Estimates for ideal, clean interfaces

{"formula": "CuS(0001) [P6₃/mmc]/Li₂Se(111) [Fm3̄m] stack", "xc": "surrogate r2SCAN+rVV10", "remark": "this method failed a lab check: work of separation", "interface separation energy [J/m²]": 0.67}
{"formula": "Pd₃S(110) [Cmcm]/Ta(100) [Im3̄m] stack", "xc": "surrogate r2SCAN+rVV10", "interface separation energy [J/m²]": 4.96}
{"formula": "HfIr₃(100) [Pm3̄m]/Ge(110) [Fd3̄m] stack", "xc": "surrogate r2SCAN+rVV10", "remark": "this method failed a lab check: work of separation", "interface separation energy [J/m²]": 4.41}
{"formula": "film of Al(111) on Ta-terminated TaN(101̄1) (tungsten carbide structure)", "xc": "surrogate r2SCAN+rVV10", "remark": "this method has passed no lab check, and failed one on pairs that react", "work of interfacial separation per unit area [J/m²]": 3.41}
{"formula": "Ru₂Si(010) [Pnma]/SrSe(100) [Fm3̄m] stack", "xc": "surrogate r2SCAN+rVV10", "remark": "this method failed a lab check: work of separation", "interface separation energy [J/m²]": 1.23}
{"formula": "Sr₂B₂O₅(100) [P2₁/c]/InF₃(011̄2) [R3̄c] stack", "xc": "surrogate r2SCAN+rVV10", "interface separation energy [J/m²]": 1.24}
{"formula": "Ho₂O₂Se(0001) [P3̄m1]/La₂O₃(0001) [P3̄m1] stack", "xc": "surrogate r2SCAN+rVV10", "interface separation energy [J/m²]": 2.22}
{"formula": "ScPt(111) [Pm3̄m]/Ga₂Te₅(101) [I4/m] stack", "xc": "surrogate r2SCAN+rVV10", "remark": "this method failed a lab check: work of separation", "interface separation energy [J/m²]": 2.06}
{"formula": "Mo₅Si₃(101) [I4/mcm]/Nb₅Si₃(101) [I4/mcm] stack", "xc": "surrogate r2SCAN+rVV10", "interface separation energy [J/m²]": 5.73}
{"formula": "film of Re(0001) on Nb₂O₅(100) (B-type pentoxide type)", "xc": "surrogate r2SCAN+rVV10", "remark": "this method failed a lab check: a work of adhesion's change between two substrates", "work of interfacial separation per unit area [J/m²]": 1.46}
{"formula": "Cmcm ZrSi2(001) on Pa-3 SrN2O6(100)", "xc": "surrogate r2SCAN+rVV10", "remark": "this method failed a lab check: work of separation", "interface separation energy [J/m²]": 1.01}
{"formula": "Fm-3m ScS(100) on Pnma BaH2(100)", "xc": "surrogate r2SCAN+rVV10", "remark": "this method failed a lab check: work of separation", "interface separation energy [J/m²]": 0.91}